ML-r²SCAN with spin–orbit coupling gives RbAg(CN)2 (space group C2/c, no. 15) a SOC-induced conduction-band spin splitting of 0.0 meV.
ML-r²SCAN+U gives copper(II) metasilicate (space group Pmma, no. 51) a largest site-resolved magnetic moment of 0.70 Bohr magnetons.
ML-DD-r²SCANH with spin-orbit coupling gives Ba9Na8Ca3Pa4S24 (space group C2/c, no. 15) an energy by which the lowest direct gap exceeds the band gap with the DD-r2SCANH functional of 0.026 eV.
ML-r²SCAN+U predicts that AgCoThO4 (space group Imma, no. 74) has an effective mass of electrons along the crystallographic c axis of 1.76 m0.
ML-r²SCAN+U and HSE06 predicts that Ca4Mg21Fe2O27 (space group P42/mmc) has a single-crystal elastic constant C11 of 287 GPa.
ML-r2SCAN meta-GGA predicts that AuRuAl (space group Pnma, no. 62) has a Young's modulus of 186 GPa.
ML-r²SCAN+rVV10 predicts that Li2BiTe3 (space group P-1, no. 2) has a vibrational Helmholtz energy A_vib at 600 K of -224 meV atom⁻¹.
ML-r2SCAN meta-GGA gives NdCu2Si4Rh2 (space group F-43m) a mean imaginary part of the interband dielectric function from 800 to 2500 nm of 30.7.
ML-r²SCAN+rVV10 shifted to the HSE06 gap gives SiNF (space group Pca21, no. 29) an optical anisotropy Δn in the long-wavelength limit of 0.091.
ML-r2SCAN meta-GGA gives IrAs3O9 (space group Cc, no. 9) an estimated volume deformation potential of the band gap aV of -1.58 eV.
ML-r²SCAN+rVV10 gives a cubic ZnS (100)/orthorhombic Ni2Si (001) stack a minimum distance across the interface d_min of 2.19 Å.
ML-r2SCAN meta-GGA predicts that Sr3Nb4Ga3Ni18Pt6 (space group P3m1) has an ε1 at 633 nm of -2.3.
ML-r²SCAN+rVV10 gives Al6InAgPo8Te2 (space group P1, no. 1) a Debye temperature TD of 162 K.
ML-r2SCAN meta-GGA predicts that RbNa2Sb6O10Cl (space group P-1, no. 2) has an energy separation ΔE to the next valence band of 0.160 eV.
ML-r2SCAN meta-GGA predicts that KCePdS3 (space group P-3) has a magnetisation μ0M of 0.022 T.
ML-r²SCAN+rVV10 gives a hexagonal GdInO3 (10-10)/hexagonal Tm (0001) stack a minimum distance across the interface d_min of 2.08 Å.